Machine-learning estimates, not calculations

Calculations on the Mg_Ga-Ti_Ga complex in monoclinic IGZO in P2/m, no. 10 (modeled as an ordered alloy) with ML-HSE06 hybrid DFT yield a binding energy (positive if they attract) (between neutral defects) of 3.07 eV. Calculations on interstitial Mn next to interstitial N in 4H-SiC in P63mc with ML-HSE06 hybrid DFT yield a binding energy (positive if they attract) (Mn_i(0) + N_i(-1) → Mn_i–N_i(-1)) of 1.37 eV. With surrogate HSE06 hybrid DFT, we obtain for the Na_B-O_N complex in hexagonal boron nitride a binding energy (positive if they attract) (Na_B(-1) + O_N(+1) → Na_B–O_N(0)) of 3.86 eV. Calculations on the H_i-K_i complex in cubic yttria with ML-estimated HSE06 hybrid DFT yield a binding energy (positive if they attract) (H_i(-1) + K_i(+1) → H_i–K_i(0)) of 0.46 eV. With ML-predicted HSE06 hybrid DFT, we obtain for the Mg_Zr-Cu_i complex in monoclinic zirconium dioxide in P21/c, no. 14 a binding energy (positive if they attract) (Mg_Zr(-1) + Cu_i(+2) → Mg_Zr–Cu_i(+1)) of 1.66 eV. Calculations on F on Te's site next to a vacancy of Te in zinc-blende CdTe in F-43m with surrogate HSE06 hybrid DFT yield a binding energy (positive if they attract) (Fermi level at the conduction band's bottom) of 0.48 eV. Calculations on Ca on Hf's site next to Mg on Hf's site in HfO2 in Pca21 with ML-predicted HSE06 hybrid DFT yield a binding energy (positive if they attract) (Fermi level at the host's own trapped hole's level) of 0.86 eV. Calculations on the Mg_La-Zr_La complex in hexagonal lanthana with ML-HSE06 hybrid DFT yield a binding energy (positive if they attract) (Mg_La(-1) + Zr_La(+1) → Mg_La–Zr_La(0)) of 0.38 eV. Calculations on the Ga_Zr-La_Hf complex in monoclinic HZO in Pc, no. 7 (modeled as an ordered alloy) with surrogate HSE06 hybrid DFT yield a binding energy (positive if they attract) (Ga_Zr(-1) + La_Hf(-1) → Ga_Zr–La_Hf(-2)) of 0.13 eV. Calculations on Ag on Si's site next to interstitial H in α-quartz SiO2 in P3221 with surrogate HSE06 hybrid DFT yield a binding energy (positive if they attract) (Ag_Si(-2) + H_i(+1) → Ag_Si–H_i(-1)) of 3.64 eV. With estimated HSE06 hybrid DFT, we obtain for the Hf_In-Y_In complex in indium(III) phosphide a binding energy (positive if they attract) (Fermi level at the valence band's top) of 0.02 eV. With ML-HSE06 hybrid DFT, we obtain for Hf on O's site next to Sc on Si's site in HfSiO4 in I41/amd a binding energy (positive if they attract) (Hf_O(0) + Sc_Si(-1) → Hf_O–Sc_Si(-1)) of 0.82 eV. Calculations on the Hf_Si-Se_N complex in sinoite (disilicon dinitride oxide) with ML-HSE06 hybrid DFT yield a binding energy (positive if they attract) (between neutral defects) of 0.8 eV. Calculations on the B_Ga-K_Ga complex in gallium(III) nitride with ML-estimated HSE06 hybrid DFT yield a binding energy (positive if they attract) (Fermi level at the valence band's top) of 1.2 eV. Calculations on Mn on Al's site next to a vacancy of Al in α-Al2O3 in R-3c with surrogate HSE06 hybrid DFT yield a binding energy (positive if they attract) (Fermi level at the valence band's top) of -0.66 eV. Calculations on the Au_C-I_C complex in cubic carbon in Fd-3m, no. 227 with ML-predicted HSE06 hybrid DFT yield a binding energy (positive if they attract) (Au_C(-2) + I_C(+1) → Au_C–I_C(-1)) of 5.73 eV. With ML-estimated HSE06 hybrid DFT, we obtain for the W_Sr-V_Sr complex in antiferrodistortive STO a binding energy (positive if they attract) (W_Sr(+1) + v_Sr(-2) → W_Sr–v_Sr(-1)) of 0.14 eV. Calculations on the B_Ga-S_As complex in gallium(III) arsenide with ML-estimated HSE06 hybrid DFT yield a binding energy (positive if they attract) (Fermi level at the valence band's top) of -0.27 eV. With ML-predicted HSE06 hybrid DFT, we obtain for the Sb_Ge-Fe_i complex in germanium a binding energy (positive if they attract) (Sb_Ge(+1) + Fe_i(+1) → Sb_Ge–Fe_i(+2)) of -0.28 eV. With surrogate HSE06 hybrid DFT, we obtain for Sn on Zn's site next to interstitial K in zinc-blende ZnSe in F-43m a binding energy (positive if they attract) (Sn_Zn(+2) + K_i(+1) → Sn_Zn–K_i(+3)) of -0.73 eV. With surrogate HSE06 hybrid DFT, we obtain for the Re_Si-C_i complex in β-silicon nitride a binding energy (positive if they attract) (Re_Si(0) + C_i(0) → Re_Si–C_i(0)) of 1.91 eV. Calculations on the Cu_In-Li_i complex in bixbyite indium(III) oxide in Ia-3, no. 206 with ML-HSE06 hybrid DFT yield a binding energy (positive if they attract) (Fermi level at the host's own trapped hole's level) of 0.05 eV. With surrogate HSE06 hybrid DFT, we obtain for a vacancy of O next to interstitial Cl in wurtzite ZnO in P63mc a binding energy (positive if they attract) (Fermi level at the conduction band's bottom) of 0.83 eV. With estimated HSE06 hybrid DFT, we obtain for the Zn_Ga-Fe_i complex in gallium(III) phosphide a binding energy (positive if they attract) (Zn_Ga(-1) + Fe_i(+1) + h⁺ → Zn_Ga–Fe_i(+1)) of 0.61 eV.